We used a machine-learned model to estimate what the named method would give for every value below; these are not calculations or measurements. Some random noise has been added.

This section concerns a pair of adjacent defects in silicon comprising Ca substituting for Si and interstitial Na, whose binding energy (cost of moving the two defects far apart, all species neutral) in surrogate HSE06 is 2.3 eV.
The entry for an extra Cl atom between lattice sites trapped by a vacancy decorated with two In on adjacent substitutional sites in Ge (Fd-3m) (remark: all defects neutral) records the surrogate HSE06 binding energy of the added interstitial as 2.92 eV.
For a vacancy whose nearest neighbours include one Sb and two As in Si (Fd-3m) (remark: all defects neutral), we find the surrogate HSE06 total vacancy-dopant binding energy to be about 5.4 eV.
In the surrogate HSE06 description of an extra F atom between lattice sites trapped by the dopant-decorated vacancy Sn3V in Si (Fd-3m), the trap binding energy (last interstitial only, all species neutral, positive if trapped) is 2.88 eV.
Modelling one Ni atom in an interstitial position held at a single Mg3V defect in germanium with surrogate HSE06, one finds that the interstitial binding energy (relative to the existing neutral cluster and a distant neutral interstitial, positive if bound) is 1.4 eV.
Surrogate HSE06 | a pair of adjacent defects in silicon comprising Fe substituting for Si and H substituting for Si | pair dissociation energy (energy needed to split the neutral pair into isolated neutral defects) | 1.6 eV
Using surrogate HSE06, we find that the full dissociation energy (cost of separating the cluster into a vacancy and individual dopants, all neutral) for a vacant site bordered by one Bi and two Si in substitutional positions in Ge is about 2.26 eV.
For one H atom in an interstitial position bound to a monovacancy with three Mg substituted in its first shell in Si (Fd-3m), we find the surrogate HSE06 incremental binding energy (separate cluster and interstitial minus the combined complex, all neutral) to be about 1.9 eV.
According to surrogate HSE06, the interstitial-to-cluster binding energy for the Pt_i defect held at the SeV complex in Si (Fd-3m) (remark: all defects neutral) equals 4.5 eV.
